Formula, Symmetry, Method, Estimated band gap [eV]
NbNiMg2O6, P1, ML-HSE06 hybrid DFT, 2.08
ScYS3, R3c, ML-DD-RSH-CAM, 3.56
Nb2Ba5S9, P63/mmc, ML-HSE06 hybrid DFT, 0.53
Ca2ZnCuF10, C2/c, ML-HSE06 hybrid DFT, 1.57
ZrSbF7, Cmme, ML-HSE06 hybrid DFT, 5.78
Eu3SrBa2Te6, R-3m, ML-HSE06 hybrid DFT, 1.44
Be4Te3Se, P-43m, ML-GW (G0W0@r²SCAN), 3.29
C12H16N4Na, C2/c, ML-HSE06 hybrid DFT, 1.75